# A fitted model's guesses for real and hypothetical materials (not calculations)

Bi (R-3m), Ir at infinite dilution
functional: ML-r2SCAN+rVV10
ΔH_sol (elemental solute reference): 1.92 eV